Surrogate-model predictions

Task: estimate the ML-estimated HSE06 result for Be on La's site next to Sr on La's site in hexagonal La2O3 (P-3m1) (remark: shallow levels aren't counted).
Answer: -2/-3 level relative to the VBM 5.17 eV